Estimates, from a fitted model

# ML-estimated volume per atom [Å³]; ML-estimated enthalpy of formation [eV/atom]
LuHBr is 19.00, -1.33
CuH8C4SeNO is 10.22, -0.16
InGa3Se6 is 25.6, -0.77
Zn13H is 14.61, -0.03
K2GeH12O9 is 10.10, -1.32
TaI12 is 41.9, -0.25
RuAlEr is 18.46, -0.63
GaHgNd3Se7 is 25.7, -1.55
SmCsF4 is 18.71, -3.95
CaAg2O2 is 15.08, -1.41
ErLi3Br6 is 25.7, -1.96
AuFeP2H5NSe9 is 20.6, -0.23
Cu9Cd3Rh2As7 is 16.04, -0.19
P4/ncc CCrSi4O10 is 13.90, -2.69
R3 NbTeF9 is 15.92, -2.62
BiAlPt2O8 is 11.03, -1.26